To the reader: each result here is what a machine-learned model estimates the named functional would give, not a calculation or measurement. Some random noise has been added.

Checked the surrogate HSE06 hybrid DFT pairing energy (energy released on pairing) for neutral defects for Li(Be)–F(i) in bromellite (BeO) and got about 3.3 eV.
Checked the surrogate HSE06 hybrid DFT binding energy (neutral defects, positive = bound) for Ba on La's site next to interstitial Sc in hexagonal La2O3 (P-3m1) and got 5.0 eV.
For reference, the surrogate HSE06 hybrid DFT binding energy (positive if they attract) (between neutral defects) for the (Cu_Ca–Au_Ca) defect complex in fluorite CaF2 is 1.6 eV.
Note that the surrogate HSE06 hybrid DFT binding energy (positive if they attract) (between neutral defects) for a vacancy of Se next to interstitial W in zinc-blende ZnSe (F-43m) is 2.5 eV.
When an arsenic-on-tin substitution complexed with an arsenic-on-oxygen substitution in cassiterite (SnO2) is treated with surrogate HSE06 hybrid DFT, the pairing energy (positive if bound) for neutral defects is 2.6 eV.
Result for P on O's site next to interstitial vanadium in rhombohedral LaAlO3 (R-3c), surrogate HSE06 hybrid DFT level, E_bind (neutral defects, > 0 is attractive): about 4.4 eV.
For a pair made of an arsenic monovacancy and the molybdenum interstitial in zinc-blende AlAs, we find the surrogate HSE06 hybrid DFT binding energy (positive means attraction) for neutral pair from neutral constituents to be about 1.8 eV.
Property: Eb (neutral pair from neutral constituents, > 0 is attractive); system: Na(i)-Cr(Mo) in 2H-molybdenum disulfide; surrogate HSE06 hybrid DFT value: 1.5 eV.
For Ni replacing Zr neighboring a Fe interstitial defect in zircon (ZrSiO4), the binding energy (positive if they attract) (between neutral defects) at the surrogate HSE06 hybrid DFT level of theory is 6.5 eV.
Property: association energy for neutral defects (isolated defects minus complex); system: W on Si's site next to interstitial Ag in Si2N2O (Cmc21); surrogate HSE06 hybrid DFT value: 4.0 eV.
Surrogate HSE06 hybrid DFT predicts the E_b (energy cost of separating the pair) for neutral defects for the complex formed by a platinum atom occupying a titanium lattice site and a tellurium atom occupying an oxygen lattice site in rutile (titanium dioxide) to be about 1.9 eV.
With surrogate HSE06 hybrid DFT, the binding energy (positive if they attract) (between neutral defects) for interstitial Cl next to interstitial Cu in ceria (CeO2) (Fm-3m) is about 2.8 eV.
If you need the pairing energy for neutral defects (positive = bound) for O on F's site next to interstitial Pt in CaF2 (Fm-3m), surrogate HSE06 hybrid DFT gives 6.91 eV.
